Estimated by a model fitted to DFT

Q: What does estimated HSE06 give for a germanium–potassium defect pair (Ge_{Zr}–Kᵢ) in monoclinic ZrO₂?
A: The binding energy (positive if they attract) (Ge_Zr(-2) + K_i(+1) → Ge_Zr–K_i(-1)) is 0.87 eV.

Task: estimate the ML-HSE06 result for a calcium–sodium defect pair (CaAl–NaAl) in α-Al₂O₃ (space group R3̄c).
Answer: binding energy (positive if they attract) (Ca_Al(-1) + Na_Al(0) → Ca_Al–Na_Al(-1)) 0.92 eV

Q: What does ML-estimated HSE06 give for Nb on In's site next to a vacancy of P in zinc-blende InP (space group F-43m)?
A: The binding energy (positive if they attract) (Nb_In(0) + v_P(+1) → Nb_In–v_P(+1)) is 0.86 eV.

Q: What does estimated HSE06 give for a copper–oxygen defect pair (Cuᵢ–Oᵢ) in Si?
A: The binding energy (positive if they attract) (between neutral defects) is 0.24 eV.

Q: What does surrogate HSE06 give for a copper–nitrogen defect pair (Cuᵢ–Nᵢ) in gallium nitride (GaN)?
A: The binding energy (positive if they attract) (Fermi level at the valence band's top) is -1.03 eV.

Q: What does ML-predicted HSE06 give for Nb on Hf's site next to Zr on Hf's site in monoclinic HfO2 (space group P21/c)?
A: The binding energy (positive if they attract) (between neutral defects) is 0 eV.

Task: estimate the ML-HSE06 result for a platinum–chlorine defect pair (Pt_{Si}–Clᵢ) in 3C-SiC.
Answer: binding energy (positive if they attract) (Pt_Si(0) + Cl_i(+1) → Pt_Si–Cl_i(+1)) 0.93 eV

Q: What does ML-HSE06 give for a hydrogen–sodium defect pair (Hᵢ–Naᵢ) in diamond (C)?
A: The binding energy (positive if they attract) (between neutral defects) is 3.52 eV.

Q: What does estimated HSE06 give for an oxygen–zinc defect pair (OGe–ZnGe) in zinc-blende SiGe (ordered alloy)?
A: The binding energy (positive if they attract) (O_Ge(0) + Zn_Ge(-2) → O_Ge–Zn_Ge(-2)) is 0.44 eV.

Q: What does ML-predicted HSE06 give for a beryllium–molybdenum defect pair (BeGa–MoGa) in gallium arsenide (GaAs)?
A: The binding energy (positive if they attract) (Be_Ga(-1) + Mo_Ga(0) → Be_Ga–Mo_Ga(-1)) is 0.06 eV.

Task: estimate the ML-predicted HSE06 result for an aluminum–arsenic defect pair (AlZr–AsZr) in monoclinic hafnium zirconium oxide (HfZrO₄) (space group Pc) (ordered alloy).
Answer: binding energy (positive if they attract) (Fermi level at mid-gap) 0.51 eV

Q: What does ML-estimated HSE06 give for a vacancy–copper defect pair (V_{O}–Cuᵢ) in cubic In₂O₃?
A: The binding energy (positive if they attract) (between neutral defects) is 0.73 eV.

Q: What does estimated HSE06 give for Si on Ga's site next to interstitial F in β-Ga2O3 (space group C2/m)?
A: The binding energy (positive if they attract) (between neutral defects) is 3.21 eV.

Q: What does ML-estimated HSE06 give for Lu on Si's site next to interstitial Cu in α-quartz SiO2 (space group P3221)?
A: The binding energy (positive if they attract) (Lu_Si(-1) + Cu_i(-1) → Lu_Si–Cu_i(-2)) is -0.08 eV.

Q: What does ML-estimated HSE06 give for a gallium–chlorine defect pair (Ga_{W}–Clᵢ) in tungstenite (WS₂) (space group P6₃/mmc)?
A: The binding energy (positive if they attract) (Ga_W(-2) + Cl_i(+1) → Ga_W–Cl_i(-1)) is 1.65 eV.

Q: What does surrogate HSE06 give for a lanthanum–iron defect pair (La_{Si}–Feᵢ) in beta-Si₃N₄ (space group P6₃/m)?
A: The binding energy (positive if they attract) (between neutral defects) is 3.07 eV.

Q: What does estimated HSE06 give for a tellurium–gallium defect pair (Te_{O}–Gaᵢ) in monoclinic indium gallium zinc oxide (InGaZnO₄) (space group P2/m) (ordered alloy)?
A: The binding energy (positive if they attract) (Te_O(0) + Ga_i(+1) → Te_O–Ga_i(+1)) is 0.43 eV.

Q: What does ML-HSE06 give for a titanium–tungsten defect pair (TiAl–WAl) in aluminum nitride (AlN)?
A: The binding energy (positive if they attract) (Ti_Al(0) + W_Al(0) → Ti_Al–W_Al(0)) is 0.62 eV.

Q: What does ML-HSE06 give for a vacancy–nitrogen defect pair (V_{Cu}–Nᵢ) in cuprite Cu₂O?
A: The binding energy (positive if they attract) (v_Cu(0) + N_i(+2) → v_Cu–N_i(+2)) is 3.01 eV.

Task: estimate the ML-estimated HSE06 result for a gallium–sulfur defect pair (GaN–SO) in sinoite (Si₂N₂O).
Answer: binding energy (positive if they attract) (between neutral defects) 0.59 eV